Formula  Symmetry  Case  Functional  Remark  Result
Au(111)/Ti-terminated CaTiO3(010) (orthorhombic perovskite structure)  -  -  ML-r2SCAN+rVV10  this method failed a lab check  work of separation 0.81 J/m²
AlTaN2  Pnma  -  ML-r2SCAN  -  plasma frequency 2.10 eV
crystalline W3ScN4–a-Al2O3 interface, with 4.5 interfacial O atoms per nm²  -  -  ML-r2SCAN  a learned potential made the glass  unrelaxed work of separation 3.76 J/m²
In0.375Ga0.625As0.8125Sb0.1875/In0.9375Ga0.0625As on InP(001)  -  -  ML-HSE06 with spin–orbit coupling  this method failed a lab check  electron barrier from the first layer into the second -0.24 eV
TlLi3TiS4  P-43m, #215  -  ML-r2SCAN+rVV10  -  predicted band gap 2.91 eV
amorphous Si0.42Pb0.38W0.2Ox  -  -  ML-r2SCAN  a learned potential made the glass  static dielectric constant 11.7
Pt3Te2  R32, #155  (01-12) slab  ML-r2SCAN  -  work function 4.75 eV
Sr2MgTeO6  C2/m, #12  point defect Li_Mg  ML-r2SCAN with HSE06 band edges  further charges may be stable  transition level above valence band (0/-1) 0.93 eV
In3GaP4  P-43m  Sn on In's site, in the growth that favours it most  ML-r2SCAN with HSE06 band edges  further charges may be stable  formation energy with Fermi level in mid gap -0.10 eV
SiGeAs4O14  P-1, #2  -  ML-r2SCAN+rVV10  -  bulk modulus 75 GPa
N3Mn  P4/mmm, #123  (1 0 1) slab  ML-r2SCAN  -  work function 4.26 eV
In2SiO5  Cmcm, #63  point defect Si_In, at the allowed chemical potentials that minimize its formation energy  ML-r2SCAN with HSE06 band edges  further charges may be stable  formation energy with Fermi level in mid gap 0.19 eV